Estimates for ideal, clean interfaces

When R-3m RbLaSe2(11-20) on R-3m Sr3V2O8(01-12) is calculated with estimated r2SCAN+rVV10, the work of separation is 0.8 J/m².